Machine-learning estimates for real and hypothetical materials (not calculations)

a-SiSrLaO<sub>x</sub> (Si:Sr:La = 50:27:23); ML-HSE06 (remark: a learned potential made the glass); estimated gap with tail states: 5.55 eV
a-Ga–Ge–As–Se–S (9 at.% Ga, 32 at.% Ge, 14 at.% As, 24 at.% Se and 21 at.% S); ML-r2SCAN+D3 (remark: a learned potential made the glass); estimated gap without tail states: 1.55 eV
a-Ta-Sn-Al-Y-O-N (cation ratio Ta:Sn:Al:Y = 51:24:19:6, N/(N+O) = 0.35); ML-HSE06 (remark: a learned potential made the glass); estimated gap with tail states: 3.24 eV
a-Si-Ti-Y-O-N (cation ratio Si:Ti:Y = 56:38:6, N/(N+O) = 0.21); ML-r2SCAN (remark: a learned potential made the glass); estimated gap with tail states: 2.21 eV
amorphous silicon yttrium aluminum oxide (Y/(Si+Y+Al) = 0.12, Al/(Si+Y+Al) = 0.09); ML-r2SCAN (remark: a learned potential made the glass); estimated gap with tail states: 4.86 eV
a-SiScAlO<sub>x</sub> (Si:Sc:Al = 55:27:18); ML-r2SCAN (remark: a learned potential made the glass); estimated gap with tail states: 4.31 eV
a-TiGeLaO<sub>x</sub> (Ti:Ge:La = 54:38:8); ML-r2SCAN (remark: a learned potential made the glass); estimated gap with tail states: 3.13 eV
a-Ge–As–Se (16 at.% Ge, 25 at.% As and 59 at.% Se); ML-r2SCAN+D3 (remark: a learned potential made the glass); estimated gap without tail states: 1.73 eV
a-Ga–Se–S (9 at.% Ga, 76 at.% Se and 15 at.% S); ML-r2SCAN+D3 (remark: a learned potential made the glass); estimated gap without tail states: 1.45 eV
a-Al–As–Se (3 at.% Al, 16 at.% As and 81 at.% Se); ML-HSE06 (remark: a learned potential made the glass); estimated gap without tail states: 2.13 eV
a-SiMgScAlO<sub>x</sub> (Si:Mg:Sc:Al = 45:30:16:9); ML-HSE06 (remark: a learned potential made the glass); estimated gap with tail states: 5.56 eV
amorphous As64Ge12Se24; ML-r2SCAN+D3 (remark: a learned potential made the glass); estimated gap without tail states: 1.37 eV
a-Si-Y-Ta-O-N (cation ratio Si:Y:Ta = 62:30:8, N/(N+O) = 0.26); ML-HSE06 (remark: a learned potential made the glass); estimated gap with tail states: 4.24 eV
a-Si-Y-Ta-O-N (cation ratio Si:Y:Ta = 55:40:5, N/(N+O) = 0.3); ML-r2SCAN (remark: a learned potential made the glass); estimated gap with tail states: 3.36 eV
a-Ga–Ge–Te–Se (14 at.% Ga, 38 at.% Ge, 20 at.% Te and 28 at.% Se); ML-HSE06 (remark: a learned potential made the glass); estimated gap without tail states: 1.62 eV
a-Si–Sb–Te (11 at.% Si, 5 at.% Sb and 84 at.% Te); ML-r2SCAN+D3 (remark: a learned potential made the glass); estimated gap without tail states: 0.97 eV